Compound  Symmetry  System  Functional  Remark  Result
crystalline MoTi on amorphous HfSiO4  -  -  ML-DFT-r2SCAN  a learned potential made the glass; this method failed a lab check  effective work function (EWF) 4.10 eV
ordered AlAs₀.₈₇₅P₀.₁₂₅  #216  temperature: 300  ML-r2SCAN+rVV10  -  isotopically pure average lattice thermal conductivity at 300 K (r2SCAN, BTE) 71 W m-1 K-1
a-Si₃₃.₄La₃.₃O₄₆.₂N₁₇.₁  -  -  ML-DFT-r2SCAN  a learned potential made the glass  formation energy -2.39 eV atom⁻¹
amorphous Si0.8Y0.2O1.9 on 4H-SiC  -  -  ML-r2SCAN with hybrid band edges  a learned potential made the glass; this method failed a lab check  conduction band offset (Si₀.₈Y₀.₂O₁.₉ relative to 4H-SiC) 2.42 eV